# Output of a DFT surrogate for real and hypothetical materials (not calculations)

formula & symmetry & functional & interband contribution to ε$_2$ at 1 eV \\
\hline
orthorhombic Ni$_3$Co$_3$Au$_2$ & Pmmm & ML-r2SCAN & 40.7 \\
Sc4ZrPt5 & P4/mmm & ML-r2SCAN & 12.5 \\
orthorhombic Mo$_6$Fe$_5$Zr & Immm & ML-r2SCAN & 58 \\
monoclinic AlYCaAs$_2$P & P2$_1$/c & ML-r2SCAN & 7.6 \\
orthorhombic Ga$_2$Li$_7$ & Cmmm & ML-r2SCAN & 21.4 \\
tetragonal IrRuYP$_2$ & I$\bar{4}$m2 & ML-r2SCAN & 24.8 \\
monoclinic Pt$_7$Ru$_4$Y$_3$ & C2/m & ML-r2SCAN & 53.7 \\
orthorhombic Sb$_4$TlS$_2$ & Cmcm & ML-r2SCAN & 24.7 \\
CdIn2Pb3 & Cmmm & ML-r2SCAN & 53.8 \\
orthorhombic Ga$_2$Pd$_4$LaCa & Cmmm & ML-r2SCAN & 25.9 \\
monoclinic Sn$_2$Al & P2$_1$/c & ML-r2SCAN & 66 \\
orthorhombic AgLaAs$_2$ & Fmm2 & ML-r2SCAN & 9.0 \\
tetragonal RhMnCaSi$_2$ & I$\bar{4}$m2 & ML-r2SCAN & 23.9 \\
cubic Y$_3$S$_4$ & I$\bar{4}$3d & ML-r2SCAN & 6.2 \\
SrCo4P2 & P42/mnm & ML-r2SCAN & 33.6 \\
Sr3SnIn3 & C2/m & ML-r2SCAN & 21.3 \\